Estimated by a model fitted to DFT

| Formula | Symmetry | Case | Theory | Complex binding energy, Zr_Hf(0) + Ni_i(+1) → Zr_Hf–Ni_i(+1) [eV] |
|---|---|---|---|---|
| monoclinic HfO2 | P21/c | zirconium replacing a hafnium atom next to interstitial nickel | ML-estimated HSE06 | 0.04 |